Machine-learning estimates, not calculations

{"formula": "3C-carborundum", "sg": "F-43m", "case": "vacancy-assisted diffusion of substitutional Ca on Si sites, doubly negative", "xc": "ML-HSE06", "migration barrier [eV]": 4.41}
{"formula": "anatase titania", "sg": "I4_1/amd", "case": "Fe diffusing interstitially, doubly positive", "xc": "ML-estimated r2SCAN", "migration barrier [eV]": 0.8}
{"formula": "GaAs", "sg": "F-43m", "case": "Nb migration by the interstitial mechanism, zinc-blende, charge +2", "xc": "ML-HSE06", "migration barrier [eV]": 1.9}
{"formula": "gold (Au)", "case": "vacancy-assisted diffusion of substitutional Bi on Au sites", "xc": "ML-predicted r2SCAN", "migration barrier [eV]": 1.1}
{"formula": "rhombohedral yttrium oxide fluoride", "sg": "R-3m", "case": "Fe diffusing interstitially, doubly positive", "xc": "ML-predicted r2SCAN", "migration barrier [eV]": 2.21}
{"formula": "aluminium nitride (AlN)", "case": "P diffusing interstitially, net charge +5", "xc": "ML-r2SCAN", "migration barrier [eV]": 2.85}
{"formula": "cadmium(II) telluride (CdTe)", "case": "vacancy-assisted diffusion of substitutional Ca on Cd sites, doubly negative", "xc": "ML-estimated r2SCAN", "migration barrier [eV]": 1.28}
{"formula": "bixbyite yttrium(III) oxide", "sg": "Ia-3", "case": "N diffusing interstitially, singly positive", "xc": "surrogate r2SCAN", "migration barrier [eV]": 1.63}
{"formula": "WC-type tantalum mononitride", "sg": "P-6m2", "case": "vacancy-assisted diffusion of substitutional Ga on N sites", "xc": "surrogate r2SCAN", "migration barrier [eV]": 5.1}
{"formula": "orthorhombic disilicon dinitride oxide", "sg": "Cmc2_1", "case": "vacancy-assisted diffusion of substitutional Se on N sites, doubly positive", "xc": "ML-estimated HSE06", "migration barrier [eV]": 4.77}
{"formula": "zircon-type hafnium orthosilicate", "sg": "I4_1/amd", "case": "Ge diffusing interstitially, doubly positive", "xc": "ML-HSE06", "migration barrier [eV]": 0.96}
{"formula": "ordered zinc-blende GaInAs2", "sg": "P-4m2", "case": "Ti diffusing interstitially, net charge +4", "xc": "surrogate HSE06", "migration barrier [eV]": 1.53}
{"formula": "wolfram (W)", "case": "vacancy-assisted diffusion of substitutional Re on W sites", "xc": "estimated r2SCAN", "migration barrier [eV]": 2.07}
{"formula": "orthorhombic yttrium trifluoride", "sg": "Pnma", "case": "N diffusing interstitially, triply positive", "xc": "ML-r2SCAN", "migration barrier [eV]": 1.01}
{"formula": "indium(III) phosphide (InP)", "case": "Mn diffusing interstitially, singly positive", "xc": "ML-predicted r2SCAN", "migration barrier [eV]": 0.68}
{"formula": "LiTaO3", "sg": "R3c", "case": "In migration by the interstitial mechanism, rhombohedral, charge +3", "xc": "estimated r2SCAN", "migration barrier [eV]": 2.11}
{"formula": "rhombohedral lanthanum aluminum oxide", "sg": "R-3c", "case": "Ge diffusing interstitially, net charge 0", "xc": "ML-predicted r2SCAN", "migration barrier [eV]": 0.98}
{"formula": "θ-aluminium oxide", "sg": "C2/m", "case": "vacancy-assisted diffusion of substitutional Mn on Al sites, triply negative", "xc": "surrogate r2SCAN", "migration barrier [eV]": 2.55}
{"formula": "tetragonal stannous oxide", "sg": "P4/nmm", "case": "vanadium diffusing interstitially, net charge +4", "xc": "surrogate HSE06", "migration barrier [eV]": 1.08}
{"formula": "rutile stannic oxide", "sg": "P4_2/mnm", "case": "Ta diffusing interstitially, singly positive", "xc": "ML-predicted r2SCAN", "migration barrier [eV]": 1.48}
{"formula": "tetragonal strontium titanium oxide", "sg": "I4/mcm", "case": "vacancy-assisted diffusion of substitutional I on O sites, triply positive", "xc": "surrogate r2SCAN", "migration barrier [eV]": 1.26}
{"formula": "C", "sg": "Fd-3m", "case": "Ag migration by the vacancy mechanism, diamond-cubic, on C's site, paired with a vacancy of C, charge +1", "xc": "ML-r2SCAN", "migration barrier [eV]": 8.54}
{"formula": "α-quartz germanium oxide", "sg": "P3_121", "case": "B diffusing interstitially, triply positive", "xc": "ML-estimated HSE06", "migration barrier [eV]": 0.84}
{"formula": "Sc2O3", "sg": "Ia-3", "case": "Mo migration by the interstitial mechanism, bixbyite, charge +2", "xc": "ML-predicted r2SCAN", "migration barrier [eV]": 2.03}
{"formula": "bulk 2H-tungsten(IV) selenide", "sg": "P6_3/mmc", "case": "P diffusing interstitially, triply positive", "xc": "ML-estimated r2SCAN", "migration barrier [eV]": 1.44}
{"formula": "Y3Al5O12", "sg": "Ia-3d", "case": "Ga migration by the interstitial mechanism, garnet, charge +1", "xc": "ML-predicted r2SCAN", "migration barrier [eV]": 0.61}
{"formula": "nickel (Ni)", "case": "vacancy-assisted diffusion of substitutional B on Ni sites", "xc": "surrogate r2SCAN", "migration barrier [eV]": 1.17}
{"formula": "zircon-type ZrSiO4", "sg": "I4_1/amd", "case": "Y diffusing interstitially, triply positive", "xc": "ML-HSE06", "migration barrier [eV]": 0.99}
{"formula": "gallium(III) phosphide (GaP)", "case": "N diffusing interstitially, triply negative", "xc": "estimated r2SCAN", "migration barrier [eV]": 1.58}
{"formula": "β-trisilicon tetranitride", "sg": "P6_3/m", "case": "As diffusing interstitially, triply positive", "xc": "ML-predicted r2SCAN", "migration barrier [eV]": 0.26}
{"formula": "monoclinic zirconium oxide", "sg": "P2_1/c", "case": "Sc diffusing interstitially, triply positive", "xc": "ML-estimated r2SCAN", "migration barrier [eV]": 2.26}
{"formula": "aluminium arsenide (AlAs)", "case": "Sb diffusing interstitially, triply positive", "xc": "ML-predicted HSE06", "migration barrier [eV]": 1.77}